Surrogate-model predictions for materials that may not exist (not simulated directly)

Sr₃Y₄Sc₂O₁₂ [R3, rhombohedral] was studied in ML-PBE0, where its ion-clamped dielectric constant equals 3.54.
non-crystalline Sc₂₂.₈Al₁₃.₄Ti₃.₁O₆₀.₆ was studied in ML-r2SCAN (remark: a learned potential made the glass), where its static dielectric constant equals 16.4.
Within ML-r2SCAN, the Hg–Te exchange defect in ThHg₂Te₂Pt₂S [P4/nmm, tetragonal] (charge: 0) is found to have a defect formation energy E_form of a closely spaced antisite pair of 1.14 eV.
Within ML-G0W0 with spin-orbit coupling, CuBe2GaSe4 [I-42m] is found to have an estimated VBM–CBM gap of 2.70 eV.
Within ML-r2SCAN, the In–Li exchange defect in LiIn₃F₁₀ [Pmma, orthorhombic] (charge: 0) is found to have a defect formation energy E_form of a closely spaced antisite pair of 1.35 eV.
amorphous As54Ge5Te41 was studied in ML-r2SCAN with HSE06's shift (remark: a learned potential made the glass; this method failed a lab check), where its estimated band gap energy by the Tauc method equals 0.70 eV.
Zr₄As₅ [R-3m, rhombohedral] was studied in ML-r2SCAN, where its Drude plasma frequency equals 3.20 eV.
KTlCaSi₄O₁₀ [Cmcm, orthorhombic] was studied in ML-r2SCAN+rVV10, where its shear modulus of elasticity equals 31.8 GPa.